Machine-learning estimates, not calculations

Task: estimate the ML-predicted HSE06 result for the Sr_Hf-K_i complex in baddeleyite-type hafnium(IV) oxide.
Answer: association energy ((Sr_Hf-K_i)^{•} from Sr_Hf^{×} + K_i^{•}, > 0 is attractive) 0.43 eV